| Compound | Space group | Theory | Im ε_inter at ħω = 2 eV |
|---|---|---|---|
| rhombohedral Ti2Fe3Cu | No. 166 | ML-r²SCAN | 24.6 |
| hexagonal BAu | No. 194 | ML-r²SCAN | 12.3 |
| monoclinic Mg3NiZn | No. 12 | ML-r²SCAN | 24.4 |
| tetragonal Sr2Nb2SnAs | No. 99 | ML-r²SCAN | 14.7 |
| monoclinic Y6VP2O3 | No. 12 | ML-r²SCAN | 8.7 |
| orthorhombic YCuSn3 | No. 69 | ML-r²SCAN | 26.4 |
| tetragonal RuPtMnSi | No. 99 | ML-r²SCAN | 21.8 |
| monoclinic La6AsP2Se3 | No. 12 | ML-r²SCAN+rVV10 | 1.04 |
| tetragonal CaScEr6 | No. 123 | ML-r²SCAN | 16.3 |
| cubic Li3Pt4Al | No. 229 | ML-r²SCAN | 16.3 |
| trigonal MnW3Mo4 | No. 163 | ML-r²SCAN | 28.4 |
| rhombohedral La3YCu3TeAs3O2 | No. 166 | ML-r²SCAN | 10.4 |
| tetragonal Ti2Pt9Al | No. 123 | ML-r²SCAN | 39.8 |
| tetragonal HoH2 | No. 115 | ML-r²SCAN | 0.96 |
| monoclinic Ta4W5Te4 | No. 12 | ML-r²SCAN | 17.8 |
| orthorhombic Al2PtCu2AuZn2 | No. 65 | ML-r²SCAN | 10.6 |